# ML estimates (not simulated directly)

* CaHf2Pd9 (P4/mmm), (113) surface: ML-DFT (r2SCAN) meta-GGA (r2SCAN) adsorption energy for *H -0.87 eV
* Ho6Tl2C (Fm-3m), (111) surface: ML-RPBE RPBE-calculated nitrogen adsorption energy ΔE_N* -2.52 eV
* Co₃Ir (Fm3̄m, cubic), (110) facet: an ML model of the study of adsorption in HSE06 (starting from r2SCAN's structures) hydrogen adsorption energy calculated with the HSE06 hybrid functional -0.66 eV
* Sm2BeO4 (Pna21), (120) surface: ML-RPBE RPBE-calculated hydrogen adsorption energy ΔE_H* 0.51 eV
* BiTi₃Sb₂ (I4/mmm, tetragonal), (110) facet: an ML model of the study of adsorption in HSE06+D4 (starting from r2SCAN+rVV10's structures) CO adsorption energy (HSE06+D4) -2.11 eV
* BaMoO₃ (C2/m, monoclinic), (311̄) facet: ML-RPBE RPBE-calculated chlorine adsorption energy ΔE_Cl* -1.88 eV
* Sc₃V₅In₂Fe₅ (F4̄3m, cubic), (211) facet: ML-RPBE RPBE-calculated hydrogen adsorption energy ΔE_H* -0.85 eV
* MgTi₅S₁₀ (P1̄, triclinic), (001) facet: ML-BEEF-vdW, on RPBE's structures E_ads(H) from BEEF-vdW 0.15 eV
* LaFe₂Y₂B (P4/mmm, tetragonal), (103) facet: ML-RPBE RPBE-calculated carbon adsorption energy ΔE_C* 1.07 eV
* CaTcB4 (P6/mmm), (11-24) surface: an ML model of the study of adsorption in HSE06 (starting from r2SCAN's structures) nitrogen adsorption energy calculated with the HSE06 hybrid functional -1.28 eV
* LaRh₃ (P6₃/mmc, hexagonal), (202̄3) facet: an ML model of the study of adsorption in HSE06+D4 (starting from r2SCAN's structures) adsorption energy ΔE_H calculated with HSE06+D4 -1.03 eV
* C₂CdN (P6₃/mmc, hexagonal), (0001) facet: an ML model of the study of adsorption in HSE06 (starting from r2SCAN's structures) sulfur adsorption energy calculated with the HSE06 hybrid functional 0.47 eV
* Sc5BeTe4 (C2/m), (110) surface: an ML model of the study of adsorption in HSE06 (starting from r2SCAN's structures) oxygen adsorption energy calculated with the HSE06 hybrid functional -2.54 eV
* CrAlGe (Pmm2, orthorhombic), (010) facet: ML-RPBE ΔE_CH₃* (RPBE) 0.64 eV
* Nb₃VMo (C2/m, monoclinic), (312̄) facet: ML-RPBE RPBE-calculated sulfur adsorption energy ΔE_S* -3.03 eV
* Ba3Hg3P9Rh12Pb (R3), (3-2-12) surface: an ML model of the study of adsorption in HSE06 (starting from r2SCAN's structures) hydrogen adsorption energy calculated with the HSE06 hybrid functional -0.38 eV
* CoPd₄Al (I4/mcm, tetragonal), (110) facet: ML-RPBE RPBE-calculated nitrogen adsorption energy ΔE_N* 0.56 eV
* PdIr₂ (P6₃/mmc, hexagonal), (101̄1) facet: ML-RPBE RPBE-calculated nitrogen adsorption energy ΔE_N* -0.18 eV
* TiNbMo (I4mm, tetragonal), (110) facet: ML-DFT (r2SCAN) r²SCAN adsorption energy of CH₃ -0.34 eV
* LuNi₄Sn (F4̄3m, cubic), (110) facet: an ML model of the study of adsorption in HSE06+D4 (starting from r2SCAN's structures) adsorption energy ΔE_N calculated with HSE06+D4 -0.75 eV
* TiCo2Zn (P4/mmm), (113) surface: ML-RPBE ΔE_CO* (RPBE) -1.98 eV
* ZrFe2Cu (R-3m), (11-20) surface: ML-DFT (r2SCAN) meta-GGA (r2SCAN) adsorption energy for *O -2.57 eV
* LiBa3Sn3 (C2/m), (22-3) surface: an ML model of the study of adsorption in HSE06+D4 (starting from r2SCAN's structures) adsorption energy ΔE_H calculated with HSE06+D4 -0.46 eV
* Sc3AlBr3 (Pm-3m), (111) surface: ML-RPBE RPBE-calculated oxygen adsorption energy ΔE_O* -2.17 eV